A fitted model's guesses

| Compound | Space group | Functional | Result |
|---|---|---|---|
| SrLaAuS3 | P-1, #2 | ML-r2SCAN + SOC | conduction-band spin splitting 0.0 meV |
| BaIn8Bi7Te6 | Pmmm, #47 | ML-r2SCAN+rVV10 | predicted E_gap with SO coupling 0.00 eV |
| CaNiCuZn | Ima2, #46 | ML-DFT-r2SCAN | ZPE 28.2 meV per atom |
| Ca2LaY2In5 | P4/mmm | ML-DFT-r2SCAN | interband contribution to ε2 at 1.5 eV 27.3 |
| Rb3Si2Ge3Te7 | Pmmm | ML-r2SCAN+rVV10 | atomic volume 35.7 Å3/atom |
| YRbO2 | P3 | ML-DFT-r2SCAN | longitudinal speed of sound 4.74 km s⁻¹ |
| C8H24N4O20Cr4 | P21/c, #14 | ML-r2SCAN + SOC | spin-splitting coefficient α for conduction electrons 0.0000 eV Å |
| Yb5Sc11O24 | P1, #1 | ML-DFT-r2SCAN | splitting of the top two valence bands 0.002 eV |
| Sc2MgTaO | P4/mmm, #123 | ML-DFT-r2SCAN | reflectivity (450 nm) 51.0 % |
| Mg3In3Bi3AuS13 | P1, #1 | ML-DFT-r2SCAN | cohesive energy 3.40 eV atom⁻¹ |
| Fe7InSb2 | I4/mmm, #139 | ML-DFT-r2SCAN | real part of the dielectric function at 633 nm -5.1 |
| RbNaBeI4 | P21/m, #11 | ML-r2SCAN+rVV10 | net spin moment 0.000 μB/atom |